Surrogate-model predictions

Au(111) in contact with PbWO₄(101) by ML-r2SCAN+rVV10 (remark: this method failed a lab check: a work of adhesion's change between two substrates) -> ideal work of separation 0.56 J/m2
Ni(100) grown on Pt₂Ge(11-21) by ML-r2SCAN+rVV10 -> ideal work of separation 3.71 J/m2
SrNbO₃(100) grown on IrO₂(100) by ML-r2SCAN+rVV10 -> ideal work of separation 3.93 J/m2
AuZn(100) grown on TaN(11-20) (P-62m) by ML-r2SCAN+rVV10 -> ideal work of separation 2.03 J/m2
NbSe₃(001) grown on Ba₂ZnN₂(101) by ML-r2SCAN+rVV10 (remark: this method failed a lab check: work of separation) -> ideal work of separation 0.68 J/m2
Cu₆Sn₅(110) grown on WSi₂(101) by ML-r2SCAN+rVV10 -> ideal work of separation 2.31 J/m2
TiSi₂(010) (Cmcm) grown on Fe₂O₃(0001) by ML-r2SCAN+rVV10 (remark: this method failed a lab check: work of separation) -> ideal work of separation 2.48 J/m2
La₄Ti₃O₁₂(0001) grown on CaMg₂Sb₂(0001) by ML-r2SCAN+rVV10 -> ideal work of separation 1.19 J/m2